# Predictions of a model fitted to DFT for materials that may not exist (not first-principles results)

When amorphous Al2O3 with a crystalline TaAlC2 metal gate is calculated with ML-DFT (r2SCAN) (remark: a learned potential made the glass), the work per unit area to separate the interface without relaxation is 1.67 J/m^2. When CdAg on amorphous HfO2 is calculated with ML-DFT (r2SCAN) (remark: a learned potential made the glass), the work per unit area to separate the interface without relaxation is 0.57 J/m^2. We ran ML-DFT (r2SCAN) on amorphous HfO2 with a largely disordered TaNi metal gate (remark: a learned potential made the glass) and found that its work per unit area to separate the interface without relaxation is 3.56 J/m^2. When AuW on amorphous Al2O3 is calculated with ML-DFT (r2SCAN) (remark: a learned potential made the glass), the work per unit area to separate the interface without relaxation is 0.81 J/m^2. When crystalline W3MoN4 on amorphous HfO2 is calculated with ML-DFT (r2SCAN) (remark: a learned potential made the glass), the work per unit area to separate the interface without relaxation is 1.74 J/m^2. When amorphous ZrO2 with a crystalline LuNi metal gate, interfacial oxygen 7 nm⁻² is calculated with ML-DFT (r2SCAN) (remark: a learned potential made the glass), the work per unit area to separate the interface without relaxation is 4.21 J/m^2. We ran ML-DFT (r2SCAN) on crystalline Zr3WC4 on amorphous ZrO2 (remark: a learned potential made the glass) and found that its work per unit area to separate the interface without relaxation is 2.01 J/m^2. When amorphous ZrO2 with a Nb3Pt metal gate is calculated with ML-DFT (r2SCAN) (remark: a learned potential made the glass), the work per unit area to separate the interface without relaxation is 3.27 J/m^2. We ran ML-DFT (r2SCAN) on amorphous HfSiO4 with a VSi metal gate (remark: a learned potential made the glass) and found that its work per unit area to separate the interface without relaxation is 0.85 J/m^2. When BeTa on amorphous Al2O3 with 4.5 O/nm² between them is calculated with ML-DFT (r2SCAN) (remark: a learned potential made the glass), the work per unit area to separate the interface without relaxation is 2.45 J/m^2. We ran ML-DFT (r2SCAN) on crystalline HfNb on amorphous HfSiO4 (remark: a learned potential made the glass) and found that its work per unit area to separate the interface without relaxation is 2.85 J/m^2. When amorphous Al2O3 with a Ti3Cu metal gate, interfacial oxygen 7 nm⁻² is calculated with ML-DFT (r2SCAN) (remark: a learned potential made the glass), the work per unit area to separate the interface without relaxation is 2.64 J/m^2. We ran ML-DFT (r2SCAN) on Ru3Co on amorphous ZrO2 (remark: a learned potential made the glass) and found that its work per unit area to separate the interface without relaxation is 2.07 J/m^2. We ran ML-DFT (r2SCAN) on TlW on amorphous SiO2 (remark: a learned potential made the glass) and found that its work per unit area to separate the interface without relaxation is 0.16 J/m^2. When amorphous Al2O3 with a TiZn metal gate is calculated with ML-DFT (r2SCAN) (remark: a learned potential made the glass), the work per unit area to separate the interface without relaxation is 1.82 J/m^2. When amorphous ZrO2 with a crystalline W3Zr metal gate, interfacial oxygen 7 nm⁻² is calculated with ML-DFT (r2SCAN) (remark: a learned potential made the glass), the work per unit area to separate the interface without relaxation is 3.32 J/m^2.